Machine-learning estimates, not calculations

* ZrRu(100) (Pm-3m) grown on Pd(111) (Fm-3m): estimated r2SCAN+rVV10 work of separation 5.14 J/m²
* HfSi2(021) (Cmcm) grown on Co(110) (Fm-3m): estimated r2SCAN+rVV10 work of separation 4.31 J/m²
* R-3 ZnPtF6(01-12) on Pmc21 AlInN2(010) [wurtzite (10-10)]: estimated r2SCAN+rVV10 work of separation 1.15 J/m²
* SrHg(111) (Pm-3m) grown on Ta5Si3(101) (I4/mcm): estimated r2SCAN+rVV10 work of separation 2.08 J/m²
* V3S(110) (I-42m) grown on CaMg2Bi2(10-11) (P-3m1): estimated r2SCAN+rVV10 (remark: this method failed a lab check: work of separation) work of separation 1.25 J/m²
* F-43m YNiSb(110) on Pnma GdGaO3(100): estimated r2SCAN+rVV10 work of separation 1.47 J/m²
* In(101) deposited on Li3PO4(110): estimated r2SCAN+rVV10 (remark: this method failed a lab check: a work of adhesion's change between two substrates) work of separation 0.33 J/m²
* Mn2Au(001) (I4/mmm) grown on MgAg(111) (Pm-3m): estimated r2SCAN+rVV10 work of separation 2.28 J/m²
* Nb2GaC(0001) (P6_3/mmc) grown on Co(10-10) (P6_3/mmc): estimated r2SCAN+rVV10 work of separation 4.65 J/m²
* Fm-3m ScS(100) on Fd-3m YIr2(110): estimated r2SCAN+rVV10 work of separation 2.88 J/m²
* Nb5Si3(100) (I4/mcm) grown on W5Si3(100) (I4/mcm): estimated r2SCAN+rVV10 work of separation 3.7 J/m²
* Ir(111) (Fm-3m) grown on Ba3As2O8(0001) (R-3m): estimated r2SCAN+rVV10 (remark: this method failed a lab check: work of separation) work of separation 0.58 J/m²
* CuAl(11-2) (C2/m) grown on MoTe2(001) (P2_1/m): estimated r2SCAN+rVV10 work of separation 0.81 J/m²
* LaPt2(110) (Fd-3m) grown on YSi2(10-11) (P6/mmm): estimated r2SCAN+rVV10 work of separation 2.76 J/m²
* VRh3(110) (Pm-3m) grown on Ti3SiC2(0001) (P6_3/mmc): estimated r2SCAN+rVV10 work of separation 5.48 J/m²
* R-3m Y2C(0001) on Fm-3m ZrO2(111): estimated r2SCAN+rVV10 (remark: this method failed a lab check: work of separation) work of separation 2.21 J/m²